Machine-learning estimates, not calculations

According to estimated r²SCAN+rVV10, the BaO(100)/BeTe(110) interface has an interfacial work of separation of 0.3 J/m^2.
According to estimated r²SCAN+rVV10, the Rh(100)/BaCu2Se2(001) interface (remark: this method failed a lab check: work of separation) has an interfacial work of separation of 2.96 J/m^2.
According to estimated r²SCAN+rVV10, the TaB2(10-12)/HfSiS(001) interface has an interfacial work of separation of 1.41 J/m^2.
According to estimated r²SCAN+rVV10, P42/mnm CrO2(100) on P6/mmm YSi2(10-10) has an interfacial work of separation of 1.87 J/m^2.